Crystal & Space group & System & Method & Result \\
\hline
monoclinic Ag$_6$Cl$_5$F (1 0 0) surface & No. 12 & - & ML-RPBE & H adsorption energy (RPBE) 0.81 eV \\
CMoS3 & P21/m & (10-1) surface & ML-RPBE & CO adsorption energy using the revised PBE functional of Hammer, Hansen and Nørskov -0.16 eV \\
tetragonal Co-Ru-La-Hf compound Co$_{15}$Ru$_{15}$La$_2$Hf$_{28}$ (0 0 1) surface & No. 123 & - & ML-RPBE & H adsorption energy (RPBE) -0.44 eV \\
tetragonal Ca-Pd-Pt compound Ca$_8$PdPt$_5$ (1 1 0) surface & No. 82 & - & an ML model of the study of adsorption in HSE06 (starting from r²SCAN's structures) & energy of hydrogen adsorption with the Heyd–Scuseria–Ernzerhof (HSE06) functional -0.60 eV \\
tetragonal Ca-Au-Al compound CaAuAl$_3$ (1 1 2) surface & No. 107 & - & ML-r²SCAN & r2SCAN-calculated adsorption energy E$_{ads}$ for OOH 2.01 eV \\
tetragonal gallium titanium telluride GaTiTe (0 0 1) surface & No. 129 & - & ML-r²SCAN & energy of fluorine adsorption with the regularized-restored SCAN (r²SCAN) functional -0.15 eV \\
orthorhombic Tb-Mg-Ni compound TbMg$_2$Ni (0 1 0) surface & No. 63 & - & an ML model of the study of adsorption in HSE06 (starting from r²SCAN's structures) & energy of sulfur adsorption with the Heyd–Scuseria–Ernzerhof (HSE06) functional -3.02 eV \\
monoclinic Hf-Mn-Co-Sn compound HfMnCo$_2$Sn$_2$ (1 1 2) surface & No. 11 & - & ML-RPBE & C adsorption energy (RPBE) 1.72 eV \\